Estimates, from a fitted model

# ML-estimated Poissons ratio; ML-estimated Debye temperature [K]; ML-estimated enthalpy of formation [eV per atom]
Ba0.92Al7.95Ir4Sb4.05: 0.28 293 -0.66
NbHf4C4N: 0.19 547 -1.21
ReYB: 0.30 306 -0.41
IKO2: 0.30 193 -1.08
hexagonal As2Ca (P63/mmc): 0.25 288 -0.76
HLiSr0.5Ca0.5O2: 0.23 411 -2.31
Si4Cu: 0.25 523 0.02
Au3Zr5: 0.34 245 -0.47
Ti2C2Sn3N3: 0.29 334 -0.46
Ba0.92Ni4Sn10.47Sb1.53: 0.28 245 -0.32
Ti6MgGe0.4Si0.6C4: 0.19 721 -0.84
ZrGa0.48Se0.48: 0.27 326 -1.11
Mo5GeB2: 0.28 484 -0.36
WVMo: 0.33 385 -0.06
OTl2Cr2: 0.31 190 -0.51
PbAl2Sm2O7: 0.25 485 -3.25